P-62m Pd2Si(0001) on R-3m Ba3Nb2O8(0001)
functional: ML-r²SCAN+rVV10 with HSE06 band edges
remark: this method failed a lab check
Φ$_{Bn}$: 2.4 eV